ML estimates for real and hypothetical materials (not calculations).

Calculations on monoclinic Sr₂Ca₃MnZnS₇ (P2, No. 3) with ML-r2SCAN+rVV10 yield a maximum spin moment within an atomic sphere of 4.33 μB.
With ML-DFT-r2SCAN, we obtain for monoclinic La₂TaZn₃Si₄ (C2/m, No. 12) an ε_2 at 2 eV excluding the intraband (Drude) term of 21.4.
Calculations on orthorhombic CaSr₄Te₅ (Immm, No. 71) with ML-r2SCAN+rVV10 shifted to the HSE06 gap yield a direct absorption coefficient at 589 nm of 0.0 per μm.
Calculations on Sc6SiAs2Te3 (Pmmm) with ML-DFT-r2SCAN yield a smallest principal Drude plasma energy ħω_p of 2.61 eV.